Estimates for ideal, clean interfaces

hafnium ditelluride (0001) [P3̄m1] on top of V₃Sn (100) [Pm3̄n] was studied in ML-predicted r2SCAN+rVV10, where its interfacial work of separation equals 1.28 J m-2.